Q: What does ML-r²SCAN+rVV10 give for monolayer ZrNCl on Tl(0001)?
A: The ideal work of separation (unrelaxed) is 0.37 J/m^2.

Task: estimate the ML-r²SCAN result for Ta2PtAs2 (space group P4/mnc).
Answer: bare plasma frequency ω<sub>pl</sub> 2.87 eV

Task: estimate the ML-HSE06 result for F on Se's site in Rb7H5Se (space group P1) (remark: further charges may be stable).
Answer: (0/+) defect level above the top of the valence band 2.52 eV

Task: estimate the ML-r²SCAN result for SnGa<sub>4</sub>Ir<sub>2</sub>Ru(100) surface (space group P-4n2).
Answer: E<sub>vac</sub> − E<sub>F</sub> 4.57 eV

Task: estimate the ML-r²SCAN+rVV10 result for monolayer hafnium diselenide supported on niobium carbide (100).
Answer: ideal work of separation (unrelaxed) 0.84 J/m^2

Task: estimate the ML-r²SCAN+rVV10 result for amorphous B58Y42 oxynitride with 24% N (remark: a learned potential made the glass).
Answer: tensile modulus 90 GPa

Q: What does ML-r²SCAN give for KMoO<sub>6</sub>I (space group P2<sub>1</sub>/c)?
A: The hole effective mass is 6.9 m_e.

Q: What does ML-r²SCAN with HSE06 band edges give for B<sub>Fe</sub> in Fe<sub>4</sub>B<sub>6</sub>O<sub>15</sub> (space group R3) (at the chemical potential limit most favorable to the defect) (remark: further charges may be stable)?
A: The midgap formation energy is 1.79 eV.

Task: estimate the ML-r²SCAN+rVV10 with HSE06 band edges result for cubic strontium oxide (100) contacted by C15 ZrW<sub>2</sub>(111) (remark: this method failed a lab check).
Answer: electron Schottky barrier 0.69 eV

Task: estimate the ML-r²SCAN result for amorphous Nb-Si-O-N (cation ratio Nb:Si = 86:14, N/(N+O) = 0.35) (remark: a learned potential made the glass).
Answer: static relative permittivity 25.5

Task: estimate the ML-LDA result for Cu<sub>2</sub>LaNa(100) surface (space group P4/mmm).
Answer: E<sub>surf</sub> 0.82 J/m^2

Q: What does ML-HSE06 give for ordered Hg<sub>0.5</sub>Zn<sub>0.5</sub>Se(001) surface (space group I-42d) (from the bulk band edges)?
A: The ionization potential (IP) is 5.78 eV.

Task: estimate the ML-r²SCAN+rVV10 result for Ag<sub>4</sub>Ca<sub>5</sub>Te<sub>4</sub>S<sub>5</sub>(112) surface (space group I4/m).
Answer: E<sub>vac</sub> − E<sub>F</sub> 4.51 eV

Q: What does ML-HSE06 + SOC give for the InGaN (In content 37.5%)/aluminum nitride heterojunction, coherently strained to (10−10)-oriented GaN (remark: this method failed a lab check)?
A: The valence band offset (In<sub>0.375</sub>Ga<sub>0.625</sub>N relative to AlN) is 0.96 eV.

Task: estimate the ML-r²SCAN+rVV10 result for the (110) facet of YSb (yttrium antimonide) (space group Fm-3m).
Answer: E<sub>vac</sub> − E<sub>F</sub> 4.12 eV

Task: estimate the ML-r²SCAN+rVV10 result for amorphous lanthanum yttrium aluminum oxide (La<sub>0.65</sub>Y<sub>0.27</sub>Al<sub>0.08</sub>O<sub>1.5</sub>) (remark: a learned potential made the glass).
Answer: ρ 5.77 g/cc

Task: estimate the ML-r²SCAN+rVV10 with HSE06 band edges result for a copper(001) coating on anatase-structured titanium dioxide (001).
Answer: electron Schottky barrier 0.16 eV

Task: estimate the ML-r²SCAN+rVV10 result for amorphous Ga37Si30Se25Nb8 oxide (remark: a learned potential made the glass).
Answer: tensile modulus 55 GPa

Q: What does ML-r²SCAN give for In<sub>2</sub>Pd<sub>8</sub>S (space group P4/mmm)?
A: The formation energy is -0.46 eV atom⁻¹.

Q: What does ML-r²SCAN give for the (11-22) surface of MoReB4 (space group P63/mmc)?
A: The E<sub>vac</sub> − E<sub>F</sub> is 4.75 eV.

Q: What does ML-DD-RSH-CAM with spin-orbit coupling give for CsBa2Cr2H11 (space group I4/mmm)?
A: The predicted VBM–CBM gap is 5.37 eV.

Task: estimate the ML-r²SCAN result for neutral V<sub>O</sub> in NiTi<sub>3</sub>Ru<sub>4</sub>B<sub>8</sub>O<sub>24</sub> (space group R-3) (O-rich chemical potentials).
Answer: formation energy 5.24 eV

Q: What does ML-r²SCAN give for RhZn<sub>7</sub> (space group P-6m2)?
A: The formation energy is -0.16 eV atom⁻¹.

Q: What does ML-r²SCAN+rVV10 with HSE06 band edges give for a platinum(111) coating on quartz-structured silica(0001)?
A: The electron Schottky barrier is 3.51 eV.

Task: estimate the ML-r²SCAN+rVV10 result for monolayer zirconium diselenide supported on zinc(10-10).
Answer: ideal work of separation (unrelaxed) 0.49 J/m^2

Task: estimate the ML-r²SCAN with hybrid band edges result for amorphous Hf1O1.71N0.19 on SiGe (remark: a learned potential made the glass; this method failed a lab check).
Answer: conduction band offset (CBO, Hf<sub>1</sub>O<sub>1.71</sub>N<sub>0.19</sub> relative to SiGe) 1.81 eV

Task: estimate the ML-r²SCAN result for the a-SiO<sub>2</sub>/a-HfO<sub>2</sub> interface with La–Ra oxide interlayer (cation ratio 50:50) (remark: a learned potential made the glass; this method failed a lab check; the HfO2 is largely crystalline).
Answer: V<sub>t</sub> shift -0.917 V

Task: estimate the ML-r²SCAN+rVV10 result for GaC<sub>10</sub>N<sub>2</sub>H<sub>8</sub>F<sub>3</sub> (space group I222).
Answer: formation energy -0.44 eV atom⁻¹

Task: estimate the ML-r²SCAN+rVV10 with HSE06 band edges result for the trigonal AgScSe<sub>2</sub>(10-10)/tetragonal barium calcium tungstate (101) heterointerface.
Answer: valence band offset (AgScSe<sub>2</sub> relative to Ba<sub>2</sub>CaWO<sub>6</sub>) 1.78 eV

Q: What does ML-HSE06 give for Nd<sub>W</sub> in GeWO<sub>5</sub> (space group P2<sub>1</sub>) (remark: further charges may be stable; 4f levels left out)?
A: The (0/+) defect level above the top of the valence band is 1.08 eV.

Task: estimate the ML-r²SCANh result for PbRb<sub>2</sub>O<sub>3</sub> (space group Cmc2<sub>1</sub>).
Answer: total (electronic + ionic) dielectric constant 9.1

Task: estimate the ML-r²SCAN+rVV10 result for LiOH·H2O (space group Pbca).
Answer: hole effective mass 10.2 m_e